These calculated values have been blurred a little, so none is exact

Compound  Space group  Case  Functional  Remark  Result
Si  -  defect pair of a sulfur substitutional and a sulfur substitutional  approximate HSE06  -  transition level above valence band (+1/0) 1.16 eV
cubic Sc₂O₃  -  defect pair of substitutional magnesium on the scandium site and a scandium vacancy defect  approximate HSE06  -  transition level above valence band (0/-1) 1.58 eV
AlAs  -  defect pair of substitutional beryllium on the aluminum site and substitutional carbon on the arsenic site  approximate HSE06  Be_Al–C_As(0) may not be converged  transition level above valence band (0/-1) -0.29 eV
beta-Si₃N₄  -  defect pair of substitutional carbon on the nitrogen site and substitutional oxygen on the nitrogen site  approximate HSE06  -  transition level above valence band (+1/0) 1.11 eV
diamond (C)  -  defect pair of a sulfur substitutional and a sulfur substitutional  approximate HSE06  -  transition level above valence band (-1/-2) 4.9 eV
α-Al₂O₃  -  defect pair of substitutional gallium on the aluminum site and the hydrogen interstitial  approximate HSE06  some electrons of Ga_Al–H_i(-2) may be the host's own; Ga_Al–H_i(-3) has rearranged away from the named sites; some electrons of Ga_Al–H_i(-3) may be the host's own  transition level above valence band (-2/-3) 7.69 eV
GaN  -  defect pair of substitutional zinc on the gallium site and a gallium vacancy defect  approximate HSE06  Zn_Ga–v_Ga(+1) can rearrange into a lower defect; the host may rearrange around Zn_Ga–v_Ga(+1); Zn_Ga–v_Ga(0) can rearrange into a lower defect; the host may rearrange around Zn_Ga–v_Ga(0); Zn_Ga–v_Ga can rearrange into a lower defect  transition level above valence band (+1/0) 1.42 eV
β-Ga₂O₃  -  defect pair of substitutional beryllium on the gallium site and substitutional lithium on the gallium site  approximate HSE06  -  transition level above valence band (-2/-3) 2.77 eV
baddeleyite (ZrO₂)  -  defect pair of substitutional chlorine on the oxygen site and substitutional silicon on the zirconium site  approximate HSE06  Cl_O–Si_Zr(+5) can rearrange into a lower defect; Cl_O–Si_Zr(+5) may not be converged; the host may rearrange around Cl_O–Si_Zr(+3); the host may rearrange around Cl_O–Si_Zr(+5)  transition level above valence band (+5/+3) 0.11 eV
monoclinic HfO₂  -  defect pair of substitutional carbon on the oxygen site and substitutional sulfur on the oxygen site  approximate HSE06  a level of C_O–S_O may be missing  transition level above valence band (+2/+1) 2.07 eV
quartz (SiO₂)  P3₂21  substitutional fluorine on the oxygen site  approximate HSE06  -  transition level above valence band (+1/-1) 5.35 eV
CaF₂  Fm3̄m  defect pair of substitutional yttrium on the calcium site and substitutional yttrium on the calcium site  approximate HSE06  the host may rearrange around Y_Ca–Y_Ca(0)  transition level above valence band (+2/0) 8.2 eV
wurtzite AlN  P63mc  Y on Al's site next to Zn on Al's site  approximate HSE06  -  transition level above valence band (0/-1) 1.14 eV
h-BN  P6₃/mmc  boron-on-nitrogen antisite  approximate HSE06  B_N(+1) may not be converged  transition level above valence band (+1/0) 0.97 eV
Ge  -  sulfur substitutional  approximate HSE06  -  transition level above valence band (+2/+1) -0.05 eV
bixbyite In₂O₃  Ia3̄  defect pair of substitutional molybdenum on the indium site and an indium vacancy defect  approximate HSE06  at or just beyond a band edge in HSE06  transition level above valence band (0/-1) 2.49 eV
hafnon (HfSiO₄)  -  defect pair of substitutional aluminum on the silicon site and an oxygen vacancy defect  approximate HSE06  -  transition level above valence band (-2/-3) 7.14 eV
MgO  -  defect pair of substitutional aluminum on the magnesium site and the hydrogen interstitial  approximate HSE06  -  transition level above valence band (+2/0) 4.3 eV
2H-MoS₂  P6₃/mmc  defect pair of substitutional chlorine on the sulfur site and a molybdenum vacancy defect  approximate HSE06  -  transition level above valence band (0/-1) 0.81 eV
InGaZnO₄  P2/m  defect pair of substitutional aluminum on the gallium site and substitutional nitrogen on the oxygen site, chemically ordered alloy  approximate HSE06  Al_Ga–N_O(+4) has rearranged away from the named sites; Al_Ga–N_O(+4) may not be converged  transition level above valence band (+4/+2) 1.12 eV
sinoite (Si₂N₂O)  -  defect pair of an oxygen-on-nitrogen antisite and an oxygen-on-nitrogen antisite  approximate HSE06  the host may rearrange around O_N–O_N(0); the host may rearrange around O_N–O_N(-1)  transition level above valence band (0/-1) 5.29 eV
HfZrO4  Pc  N on O's site next to Ta on Hf's site, an ordered alloy  approximate HSE06  -  transition level above valence band (+2/0) 1.72 eV
ZrSiO4  I41/amd  F on O's site next to F on O's site  approximate HSE06  F_O–F_O(0) has rearranged away from the named sites; the host may rearrange around F_O–F_O(0); the host may rearrange around F_O–F_O(-1)  transition level above valence band (0/-1) 5.62 eV
zinc-blende SiGe  F-43m  C on Si's site next to a vacancy of Ge, an ordered alloy  approximate HSE06  C_Si–v_Ge(-1) can rearrange into a lower defect; C_Si–v_Ge(-2) can rearrange into a lower defect  transition level above valence band (-1/-2) 0.41 eV
ZnO  -  defect pair of substitutional nitrogen on the oxygen site and an oxygen vacancy defect  approximate HSE06  -  transition level above valence band (+2/+1) 0.72 eV
2H-WS₂  P6₃/mmc  sulfur–tungsten divacancy  approximate HSE06  v_S–v_W(-3) may not be converged; at or just beyond a band edge in HSE06  transition level above valence band (-2/-3) 1.58 eV
GaP  -  defect pair of substitutional magnesium on the gallium site and a gallium vacancy defect  approximate HSE06  Mg_Ga–v_Ga(0) can rearrange into a lower defect; Mg_Ga–v_Ga(-1) can rearrange into a lower defect; Mg_Ga–v_Ga can rearrange into a lower defect  transition level above valence band (0/-1) 0.18 eV
4H-SiC  P6₃mc  defect pair of substitutional oxygen on the carbon site and substitutional oxygen on the carbon site  approximate HSE06  -  transition level above valence band (0/-1) 3.61 eV
rutile SnO2  P42/mnm  Al on Sn's site next to Ta on Sn's site  approximate HSE06  -  transition level above valence band (+1/0) 0.64 eV